Surrogate-model predictions

Q: What does estimated r2SCAN+rVV10 give for SrCuAs(10-10)/cubic CdS(110)?
A: The ideal work of separation is 0.88 J/m^2.

Task: estimate the estimated r2SCAN+rVV10 result for CoGa3(001)/BaS(100) (remark: this method failed a lab check: work of separation).
Answer: ideal work of separation 1.18 J/m^2

Task: estimate the estimated r2SCAN+rVV10 result for Co2AlSi2(01-11)/Cu2CdSnS4(001) (remark: this method failed a lab check: work of separation).
Answer: ideal work of separation 1.1 J/m^2

Q: What does estimated r2SCAN+rVV10 give for Ba2Nb5O9(001)/LiAlSi(100) (remark: this method failed a lab check: work of separation)?
A: The ideal work of separation is 1.84 J/m^2.

Task: estimate the estimated r2SCAN+rVV10 result for PbTi3O7(001)/MgBe2N2(0001).
Answer: ideal work of separation 1.19 J/m^2

Task: estimate the estimated r2SCAN+rVV10 result for Fm-3m K2SiF6(111) on R-3 CaPtF6(01-12).
Answer: ideal work of separation 0.25 J/m^2

Q: What does estimated r2SCAN+rVV10 give for Pnma Co2Si(100) on I4/mmm ZrH2(101)?
A: The ideal work of separation is 3.33 J/m^2.

Task: estimate the estimated r2SCAN+rVV10 result for VN(100)/PdP2O6(010) (remark: this method failed a lab check: work of separation).
Answer: ideal work of separation 1.34 J/m^2